* a-HfSiO4 with a Pb3Pd overlayer: ML-r2SCAN meta-GGA (remark: a learned potential made the glass) unrelaxed interfacial separation energy per unit area 0.15 J/m^2
* Al3Y on amorphous SiO2: ML-r2SCAN meta-GGA (remark: a learned potential made the glass) unrelaxed interfacial separation energy per unit area 1.37 J/m^2
* ReSi3 on amorphous ZrO2 with 7 O/nm² between them: ML-r2SCAN meta-GGA (remark: a learned potential made the glass) unrelaxed interfacial separation energy per unit area 2.90 J/m^2
* a-SiO2 with an Ag3Mg overlayer: ML-r2SCAN meta-GGA (remark: a learned potential made the glass) unrelaxed interfacial separation energy per unit area 0.77 J/m^2
* a-Al2O3 with a Ba3Zn overlayer: ML-r2SCAN meta-GGA (remark: a learned potential made the glass) unrelaxed interfacial separation energy per unit area 2.41 J/m^2
* a-HfO2 with a SiSb overlayer: ML-r2SCAN meta-GGA (remark: a learned potential made the glass) unrelaxed interfacial separation energy per unit area 0.92 J/m^2
* a-Al2O3 with a crystalline Zr3AlN4 overlayer: ML-r2SCAN meta-GGA (remark: a learned potential made the glass) unrelaxed interfacial separation energy per unit area 1.90 J/m^2
* a-HfO2 with an AlCu overlayer: ML-r2SCAN meta-GGA (remark: a learned potential made the glass) unrelaxed interfacial separation energy per unit area 1.90 J/m^2
* a-HfO2 with an In3Ga overlayer: ML-r2SCAN meta-GGA (remark: a learned potential made the glass) unrelaxed interfacial separation energy per unit area 0.54 J/m^2
* a-HfO2 with an Y3Mo overlayer, interfacial oxygen 2 nm⁻²: ML-r2SCAN meta-GGA (remark: a learned potential made the glass) unrelaxed interfacial separation energy per unit area 3.73 J/m^2
* a-Al2O3 with a Ru3Si overlayer: ML-r2SCAN meta-GGA (remark: a learned potential made the glass) unrelaxed interfacial separation energy per unit area 1.41 J/m^2
* crystalline Pt3Mo on amorphous HfO2: ML-r2SCAN meta-GGA (remark: a learned potential made the glass) unrelaxed interfacial separation energy per unit area 2.30 J/m^2
* a-Al2O3 with a CaZr overlayer: ML-r2SCAN meta-GGA (remark: a learned potential made the glass) unrelaxed interfacial separation energy per unit area 2.82 J/m^2
* CoTa on amorphous HfO2: ML-r2SCAN meta-GGA (remark: a learned potential made the glass) unrelaxed interfacial separation energy per unit area 3.16 J/m^2
* a-SiO2 with a crystalline MoNi overlayer: ML-r2SCAN meta-GGA (remark: a learned potential made the glass) unrelaxed interfacial separation energy per unit area 1.46 J/m^2
* a-HfO2 with a Pb3Ir overlayer, interfacial oxygen 7 nm⁻²: ML-r2SCAN meta-GGA (remark: a learned potential made the glass) unrelaxed interfacial separation energy per unit area 2.15 J/m^2
* crystalline Au3V on amorphous ZrO2 with 2 O/nm² between them: ML-r2SCAN meta-GGA (remark: a learned potential made the glass) unrelaxed interfacial separation energy per unit area 2.19 J/m^2
* Pb3Sc on amorphous Al2O3: ML-r2SCAN meta-GGA (remark: a learned potential made the glass) unrelaxed interfacial separation energy per unit area 0.94 J/m^2
* a-SiO2 with a Co3Sc overlayer: ML-r2SCAN meta-GGA (remark: a learned potential made the glass) unrelaxed interfacial separation energy per unit area 2.27 J/m^2
* a-Al2O3 with a Be3Au overlayer: ML-r2SCAN meta-GGA (remark: a learned potential made the glass) unrelaxed interfacial separation energy per unit area 2.63 J/m^2
* crystalline NbZrN2 on amorphous Al2O3 with 7 O/nm² between them: ML-r2SCAN meta-GGA (remark: a learned potential made the glass) unrelaxed interfacial separation energy per unit area 3.96 J/m^2
* a-SiO2 with a ScTi overlayer: ML-r2SCAN meta-GGA (remark: a learned potential made the glass) unrelaxed interfacial separation energy per unit area 3.65 J/m^2
* crystalline Mo3VC4 on amorphous ZrO2: ML-r2SCAN meta-GGA (remark: a learned potential made the glass) unrelaxed interfacial separation energy per unit area 1.38 J/m^2
* crystalline W3Ru on amorphous Al2O3 with 4.5 O/nm² between them: ML-r2SCAN meta-GGA (remark: a learned potential made the glass) unrelaxed interfacial separation energy per unit area 2.14 J/m^2